Estimated by a model fitted to DFT

Q: What does estimated HSE06 give for one Cu atom in an interstitial position paired with an extra N atom between lattice sites at nearest-neighbour distance in rutile SnO2 (P42/mnm)?
A: The binding energy (positive if they attract) (Cu_i(+1) + N_i(-1) → Cu_i–N_i(0)) is 1.38 eV.

Q: What does ML-predicted hybrid DFT (HSE06) give for interstitial vanadium next to Ag at the In position in c-In₂O₃?
A: The binding energy (positive if they attract) (Ag_In(-1) + vanadium_i(+3) → Ag_In–vanadium_i(+2)) is 2.28 eV.